ML estimates for known or invented materials (not first-principles results)

Formula & Space group & Case & Functional & Result \\
\hline
IrO$_{2}$(101) (rutile type)–In(101) interface & - & - & ML-r²SCAN+rVV10 & spacing 1.6 Å \\
orthorhombic PbLa$_{6}$CaO$_{12}$ & #62 & evaluated at temperature T = 300 K & ML-r²SCAN & lattice thermal conductivity in 100 nm grains 2.0 W/(m K) \\